Output of a DFT surrogate for known or invented materials (not simulated directly)

LaH2 on InAlAs2(001); ML-r²SCAN with HSE06 band edges (remark: this method failed a lab check); electron barrier height: 0.12 eV
Mo3Si/3C-SiC(100) Schottky contact; ML-r²SCAN with HSE06 band edges (remark: this method failed a lab check); electron barrier height: 0.51 eV
RhTe2/ZnO(0001) Schottky contact; ML-r²SCAN with HSE06 band edges (remark: this method failed a lab check); electron barrier height: -0.48 eV
Pd3P on 6H-SiC(0001); ML-r²SCAN with HSE06 band edges (remark: this method failed a lab check); electron barrier height: 1.25 eV
Ni3Ge/β-Ga2O3(010) Schottky contact; ML-r²SCAN with HSE06 band edges (remark: this method failed a lab check); electron barrier height: 0.92 eV
RhSi/Ga2AsP(001) Schottky contact; ML-r²SCAN with HSE06 band edges (remark: this method failed a lab check); electron barrier height: 1.17 eV
LuB2/InGaP2(110) Schottky contact; ML-r²SCAN with HSE06 band edges (remark: this method failed a lab check); electron barrier height: 0.77 eV
VSi2/ZnO(0001) Schottky contact; ML-r²SCAN with HSE06 band edges (remark: this method failed a lab check); electron barrier height: -0.68 eV
Pt5Ga3 on SiGe(110); ML-r²SCAN with HSE06 band edges (remark: this method failed a lab check); electron barrier height: 0.83 eV
ZrW2/Si(100) Schottky contact; ML-r²SCAN with HSE06 band edges (remark: this method failed a lab check); electron barrier height: 0.29 eV
V5Si3/AlN(000-1) Schottky contact; ML-r²SCAN with HSE06 band edges (remark: this method failed a lab check); electron barrier height: 2.56 eV
K/AlGaN2(10-10) Schottky contact; ML-r²SCAN with HSE06 band edges (remark: this method failed a lab check); electron barrier height: 1.63 eV
Ta2B/SiGe(100) Schottky contact; ML-r²SCAN with HSE06 band edges (remark: this method failed a lab check); electron barrier height: 0.56 eV
Hf5Si3/Si(110) Schottky contact; ML-r²SCAN with HSE06 band edges (remark: this method failed a lab check); electron barrier height: 0.38 eV
CaAu5/AlN(10-10) Schottky contact; ML-r²SCAN with HSE06 band edges (remark: this method failed a lab check); electron barrier height: 2.69 eV
IrSn2/CdTe(001) Schottky contact; ML-r²SCAN with HSE06 band edges (remark: this method failed a lab check); electron barrier height: 0.41 eV
YAg/diamond(100) Schottky contact; ML-r²SCAN with HSE06 band edges (remark: this method failed a lab check); electron barrier height: 4.45 eV
RuB2/CdS(10-10) Schottky contact; ML-r²SCAN with HSE06 band edges (remark: this method failed a lab check); electron barrier height: 0.12 eV
Pt3In/InGaP2(001) Schottky contact; ML-r²SCAN with HSE06 band edges (remark: this method failed a lab check); electron barrier height: 0.92 eV
FeSn on AlN(0001); ML-r²SCAN with HSE06 band edges (remark: this method failed a lab check); electron barrier height: 2.15 eV
Nb2Se/SiGe(110) Schottky contact; ML-r²SCAN with HSE06 band edges (remark: this method failed a lab check); electron barrier height: 0.64 eV
Nb6C5/GaN(000-1) Schottky contact; ML-r²SCAN with HSE06 band edges (remark: this method failed a lab check); electron barrier height: 0.90 eV
ZrNi3/BP(001) Schottky contact; ML-r²SCAN with HSE06 band edges (remark: this method failed a lab check); electron barrier height: 1.15 eV
PtTe2/β-Ga2O3(100) Schottky contact; ML-r²SCAN with HSE06 band edges (remark: this method failed a lab check); electron barrier height: 1.02 eV
PtIn2/Si(111) Schottky contact; ML-r²SCAN with HSE06 band edges (remark: this method failed a lab check); electron barrier height: 0.74 eV
TiZn3/ZnS(001) Schottky contact; ML-r²SCAN with HSE06 band edges (remark: this method failed a lab check); electron barrier height: 1.15 eV
IrGe on β-Ga2O3(001); ML-r²SCAN with HSE06 band edges (remark: this method failed a lab check); electron barrier height: 0.87 eV
Y3Si5/β-Ga2O3(001) Schottky contact; ML-r²SCAN with HSE06 band edges (remark: this method failed a lab check); electron barrier height: -0.10 eV
Zr2Rh/Ge(111) Schottky contact; ML-r²SCAN with HSE06 band edges (remark: this method failed a lab check); electron barrier height: 0.46 eV
Ru on diamond(110); ML-r²SCAN with HSE06 band edges (remark: this method failed a lab check); electron barrier height: 4.31 eV
NbPd3 on 4H-SiC(0001); ML-r²SCAN with HSE06 band edges (remark: this method failed a lab check); electron barrier height: 1.64 eV
V3Ge on Si(111), with segregated Ga; ML-r²SCAN with HSE06 band edges (remark: this method failed a lab check); electron barrier height: 0.47 eV